## InFeAg2O4 in P-3m1, at 300 kelvin
ML-r2SCAN+U results
lattice thermal conductivity (c): 21.4 W/(m K)

## Rh6Pd5Zr in Immm
ML-r²SCAN results
cohesive energy with spin-orbit coupling: 5.00 eV/atom

## Hg4In4YLa3S16 in P2
ML-r2SCAN shifted to the HSE06 gap results
efficiency of an ideal solar cell 0.5 μm thick by direct absorption: 10.1 %

## BiCaS2F in P4/nmm
ML-r2SCAN with spin–orbit coupling results
r2SCAN gap with the coupling: 0.45 eV

## SnZnGd in I4/mcm
ML-r²SCAN results
absorption of a small sphere in water (700 to 1350 nm): 4.59 μm²/μm³

## Al2SrO4 in Pnma
ML-r²SCAN results
vibrational free energy (200 K): 71.2 meV/atom

## CoVTiGe in F-43m
ML-r²SCAN results
magnetisation: 0.467 T

## RbNbO3 in Cmcm
ML-r²SCAN results
mean phonon frequency: 314 cm-1